Estimates, from a fitted model

Columns: ML-estimated Youngs modulus [gigapascals]; ML-estimated highest optical phonon frequency [cm⁻¹]; ML-estimated Debye temperature [K]; ML-estimated shear modulus [GPa]; ML-estimated average atomic volume [Å³]
ZnSi: 120 355 408 46.0 17.01
Sc0.8Lu1.2Si2O7: 200 1104 549 72 12.10
Ti0.65Ta0.11V0.24C0.5N0.5: 470 715 817 194 9.84
Ti1.9Pt0.1CS: 280 613 683 116 12.64
Pt2GeC: 170 711 270 66 13.66
Pr(SeH)3: 36 2149 206 14.3 19.08
Ti1.2Ni2Sn1.8: 160 276 344 58 16.42
V8N0.2As0.8: 210 475 447 78 13.44
InMoTi2: 160 283 332 60 17.34
BaI2O8: 53 857 249 20.4 15.58
SiC1.017B0.0144O0.0006: 430 893 1095 184 10.34
Nd2Si2SnO9: 160 992 471 61 12.91
Tl0.25In1.7995Fe0.022Rh2.9285 [P-3m1]: 170 243 272 62 16.43
Pd2WB4: 300 823 464 116 9.89
Fe3O [Pnma]: 130 489 336 46.9 11.03
NbNdTb2O7: 190 826 434 75 13.63
Fe3.12Ge0.88N0.95: 210 629 403 79 10.86
PtGeS: 200 382 360 79 16.77
Nb1.72Mn1.28: 210 310 390 79 15.22
Ti0.6Zr0.4N: 420 589 712 174 10.64
CdSm2O4: 130 576 339 47.2 15.46
Nd3.1Ca1.9Ge4: 100 222 286 42.2 25.3
Nb2SnO: 150 492 292 56 15.96
Mg3B28 [P1]: 420 1047 1227 186 7.82
Sn9InCa3: 52 172 192 18.9 27.1
Mn2MgIr2: 190 314 309 72 14.94
Bi1.7Gd0.3Te3: 50 143 161 19.8 33.4
CoFe2Si2: 270 479 543 101 11.43
V6ZrB10: 500 883 952 211 8.87
Ta0.33Al0.414Ga0.036Fe0.22: 260 460 415 102 14.74
Ta4.5Ti3.5O0.02: 110 279 216 39.6 17.80
Ti0.08Mo0.92: 320 300 444 119 15.51